Values estimated by a neural network (not calculations):

ML-HSE06 with spin–orbit coupling run on Zn0.0625Cd0.9375Se/Hg0.5Zn0.5Te heterojunction, pseudomorphic on MgTe(001) (remark: this method failed a lab check) finished: conduction band lineup (Hg0.5Zn0.5Te measured from Zn0.0625Cd0.9375Se) = 0.23 eV
ML-r2SCAN+rVV10 with HSE06 band edges run on orthorhombic thallium iodide (010) on top of orthorhombic Cd2GeAs4(100) finished: valence band lineup (TlI measured from Cd2GeAs4) = -0.95 eV
ML-HSE06 with spin–orbit coupling run on GaAs0.5Sb0.5/GaAs0.6875Sb0.3125 heterojunction, pseudomorphic on Ge(110) (remark: this method failed a lab check) finished: valence band lineup (GaAs0.5Sb0.5 measured from GaAs0.6875Sb0.3125) = 0.17 eV
ML-DFT (r2SCAN) run on Nb (Im-3m), dilute Sr solute finished: solution energy E_sol (elemental solute reference) = 3.37 eV
ML-DFT (r2SCAN) run on CsRbTeF6 (P3) finished: hole mass = 12.4 m_0
ML-RPBE run on MnPt8 (I4/mmm), (001)-oriented surface finished: DFT-RPBE adsorption energy E_ads of H = -0.35 eV
ML-HSE06 with spin–orbit coupling run on GaP0.6875Sb0.3125/Al0.4375Ga0.5625As heterojunction, pseudomorphic on AlAs0.75P0.25(001) (remark: this method failed a lab check) finished: valence band lineup (GaP0.6875Sb0.3125 measured from Al0.4375Ga0.5625As) = 0.45 eV
ML-DFT (r2SCAN) run on Ge3MoSe6 (P3m1) finished: resistivity ρ at 300 K = 102 μΩ cm
ML-r2SCAN+rVV10 run on amorphous Ta0.91Al0.09O2.41 (remark: a learned potential made the glass) finished: density (d) = 7.19 g/cm³
ML-DFT (r2SCAN) run on KAg2SbS3 (C2221) finished: isotopically pure average lattice thermal conductivity at 300 K (r2SCAN, BTE) = 0.44 W/mK
ML-DFT (r2SCAN) run on amorphous SiO2/HfO2 gate stack with 75% Pr–25% Zr oxide dipole layer (remark: a learned potential made the glass; this method failed a lab check; the HfO2 is largely crystalline) finished: Vth change = -0.493 V
ML-DFT (r2SCAN) run on PbCr on top of hafnium oxide (remark: a learned potential made the glass) finished: unrelaxed interfacial separation energy per unit area = 0.36 J m-2
ML-DFT (r2SCAN) run on HfTi2GaN (Cmcm), (111) surface finished: work function φ = 4.04 eV
ML-DFT (r2SCAN) run on ZnSiO3 (R-3), (21-31)-oriented surface, from the bulk band edges finished: IP = 7.66 eV
ML-DFT (r2SCAN) run on Au (Fm-3m), dilute Mo solute finished: solution energy E_sol (elemental solute reference) = 1.35 eV
ML-r2SCAN with HSE06 band edges run on ZnAg2GeS4 (I-4), Fe on the Ge site (Fe_Ge), growth conditions most conducive to defect formation (remark: further charges may be stable) finished: energy of defect formation with the Fermi level at the gap centre = 0.61 eV
ML-DFT (r2SCAN) run on TaFeBi2 (Fm-3m) finished: shear modulus μ = 18.7 GPa
ML-r2SCAN+rVV10 with HSE06 band edges run on Ag2ZnSiTeSe3 (Cm), Se vacancy (V_Se), growth conditions most conducive to defect formation (remark: further charges may be stable) finished: energy of defect formation with the Fermi level at the gap centre = 1.43 eV
ML-DFT (r2SCAN) run on Ag, single phosphorus impurity atom finished: solution energy E_sol (elemental solute reference) = 0.77 eV
ML-DFT (LDA) run on NiPaSe (Cm) finished: heat of formation = -0.92 eV per atom
ML-DFT (r2SCAN) run on BaLaZnNbO6 (P1) finished: total (electronic + ionic) dielectric constant = 38.4
ML-DFT (r2SCAN) run on Ba6RhCu2Pt (R3) finished: heat of formation = -0.23 eV per atom
ML-r2SCAN+U run on Mg2VO4 (Cm), (13-3)-oriented surface finished: IP = 4.47 eV
an ML model of a learned potential run on amorphous Ta2O5-Sc2O3-SiO2-SrO (27.1 mol% SiO2, 16.9 mol% Sc2O3 and 3.4 mol% SrO, balance Ta2O5) finished: mass per unit volume = 5.72 g/cm³